Learned estimates of DFT results for real and hypothetical materials:

CrKF4 (P2_1/c, No. 14) / ML-HSE06 / electronic zero-frequency reflectivity R(0) 0.036
BaIrF6 (barium hexafluoroiridate(IV)) (R-3, No. 148) / ML-r2SCAN and HSE06 / electronic zero-frequency reflectivity R(0) 0.055
PbCuF5 (P-1, No. 2) / ML-HSE06 / electronic zero-frequency reflectivity R(0) 0.09
CuLi3H4 (Fdd2, No. 43) / ML-HSE06 / electronic zero-frequency reflectivity R(0) 0.12
CsSH (cesium hydrogen sulfide) (P2_1/m, No. 11) / ML-r2SCAN and r2SCAN+rVV10 / electronic zero-frequency reflectivity R(0) 0.068
BeCN3H6Br3 (C2/c) / ML-r2SCAN and r2SCAN+rVV10 / electronic zero-frequency reflectivity R(0) 0.07
Li8As2Te (R-3m, No. 166) / ML-r2SCAN / electronic zero-frequency reflectivity R(0) 0.18
Ga2CuS3 (R-3m, No. 166) / ML-HSE06 / electronic zero-frequency reflectivity R(0) 0.18
HfCa3Ra3B3O9F7 (Cm, No. 8) / ML-r2SCAN / electronic zero-frequency reflectivity R(0) 0.062
VCrKOS2 (P2_1/c, No. 14) / ML-HSE06 / electronic zero-frequency reflectivity R(0) 0.16
GaCl3 (gallium chloride) (C2/m, No. 12) / ML-r2SCAN and r2SCAN+rVV10 / electronic zero-frequency reflectivity R(0) 0.067
Li13Cr2Ni3O20 (Pmn21) / ML-r2SCAN+U and HSE06 / electronic zero-frequency reflectivity R(0) 0.11
PbCoCO3F2 (P6_3, No. 173) / ML-r2SCAN+U and HSE06 / electronic zero-frequency reflectivity R(0) 0.08
ZnGa2Te4 (zinc gallium telluride) (I-4, No. 82) / ML-HSE06 / electronic zero-frequency reflectivity R(0) 0.24
K4GeO4 (P21/c) / ML-r2SCAN / electronic zero-frequency reflectivity R(0) 0.054
Cu5V12Mg3Er2O40 (P2_1, No. 4) / ML-r2SCAN+U and HSE06 / electronic zero-frequency reflectivity R(0) 0.12
BiFeCa (F-43m, No. 216) / ML-HSE06 / electronic zero-frequency reflectivity R(0) 0.33
MgB4O6Cl2 (C2, No. 5) / ML-HSE06 / electronic zero-frequency reflectivity R(0) 0.048
OsGdO4 (I4_122, No. 98) / ML-HSE06 / electronic zero-frequency reflectivity R(0) 0.18
SbPSe3 (P1) / ML-r2SCAN and r2SCAN+rVV10 / electronic zero-frequency reflectivity R(0) 0.25
ordered Ga2Te2Se0.5S0.5 (C2/m, No. 12) / ML-r2SCAN and r2SCAN+rVV10 / electronic zero-frequency reflectivity R(0) 0.22
ordered Zr0.75Ti0.25SnO4 (Pmn2_1, No. 31) / ML-HSE06 / electronic zero-frequency reflectivity R(0) 0.12
BeSiN2 (beryllium silicon nitride) (Pna2_1, No. 33) / ML-r2SCAN / electronic zero-frequency reflectivity R(0) 0.12
VRbP2Te7 (C2, No. 5) / ML-HSE06 / electronic zero-frequency reflectivity R(0) 0.24
Cs4Mg2Cu3S3 (Pnma) / ML-r2SCAN and r2SCAN+rVV10 / electronic zero-frequency reflectivity R(0) 0.13
Cd5Fe18O32 (R3m) / ML-HSE06 / electronic zero-frequency reflectivity R(0) 0.14
Be2Zr6TeN4O11 (Pc, No. 7) / ML-r2SCAN / electronic zero-frequency reflectivity R(0) 0.16
CsGdS2 (R-3m) / ML-HSE06 / electronic zero-frequency reflectivity R(0) 0.13
SrPoBiAt (Pnnm) / ML-r2SCAN / electronic zero-frequency reflectivity R(0) 0.27
MgSnF6 (magnesium hexafluorostannate) (R-3, No. 148) / ML-r2SCAN / electronic zero-frequency reflectivity R(0) 0.031
Rh6Ni2In4Mg3O20 (Cc, No. 9) / ML-HSE06 / electronic zero-frequency reflectivity R(0) 0.14
Mg6Al3Ga4Ag4P3Se14 (P1) / ML-r2SCAN and r2SCAN+rVV10 / electronic zero-frequency reflectivity R(0) 0.18